# Surrogate-model predictions for known or invented materials (not simulated directly)

formula	method	remark	predicted Eg (Tauc) [eV]
amorphous Mg20Si9S37Te34	ML-r²SCAN with HSE06's shift	a learned potential made the glass; this method failed a lab check	1.3
amorphous Zn94P6 oxide	ML-r²SCAN with HSE06's shift	a learned potential made the glass; this method failed a lab check	2.4
amorphous B53Ta40Al7 oxide	ML-r²SCAN with HSE06's shift	a learned potential made the glass; this method failed a lab check	5.0
amorphous Hf₀.₄₂Al₀.₃La₀.₂₁Sr₀.₀₇O₁.₂₁₈N₀.₃₀₅	ML-r²SCAN with HSE06's shift	a learned potential made the glass; this method failed a lab check	4.1